Learned estimates of DFT results for materials that may not exist

| Crystal | Symmetry | System | Method | Remark | Result |
|---|---|---|---|---|---|
| Fm-3m Rh(110) on R32 Ga7Te10(01-12) | - | - | ML-r2SCAN+rVV10 with HSE06 band edges | this method failed a lab check | electron barrier 0.95 eV |
| Co(0001)–polar orthorhombic hafnia-type HfO₂(110) interface | - | - | ML-r2SCAN+rVV10 with HSE06 band edges | - | electron barrier 2.76 eV |
| Ag₃Zn₃Cl₇F₁₄ | Imma | evaluated at temperature T = 300 K | ML-r2SCAN+rVV10 | - | isotopically pure lattice thermal conductivity 1.19 W/(m K) |
| PdS2 | C2/c | Pd and S on each other's sites, charge: 0 | ML-r²SCAN | - | energy to exchange two nearby atoms 2.69 eV |
| melt-quenched amorphous Si₂₉Ge₂₈Te₄₃ | - | - | ML-r2SCAN with HSE06's shift | a learned potential made the glass; this method failed a lab check | predicted Tauc gap 0.70 eV |
| In₃Sr₆Sb₇F₆ | P1 | (10-1)-oriented surface | ML-r2SCAN+rVV10 | - | ionization energy 3.76 eV |
| MgIn6O8 | Fm-3m | (111) surface | an ML model of the study of adsorption in HSE06+D4 (starting from r2SCAN's structures) | - | adsorption energy of Cl by HSE06+D4 -0.80 eV |
| Ba₆Sr₉As₂₀Pd₅ | Immm | - | ML-r²SCAN | - | plasma energy in r2SCAN 1.56 eV |
| PuScBa₂O₆ | P-3c1 | - | ML-HSE06 | - | predicted band gap 3.11 eV |
| crystalline NbAlC₂/amorphous HfSiO₄, with 7 interfacial O atoms per nm² | - | - | ML-r²SCAN | a learned potential made the glass; this method failed a lab check | effective work function 4.35 eV |
| TaBaCsS₄ | P2₁/m | (10-1)-oriented surface, from the bulk band edges | ML-HSE06 | - | ionization energy 5.42 eV |
| AgYO₂ | I4₁/amd | - | ML-r²SCAN | - | hole mass 1.09 m_e |